- tetragonal ordered Rb₀.₅Na₀.₅SH (space group I4/m): ML-r2SCAN effective hole mass 2.3 mₑ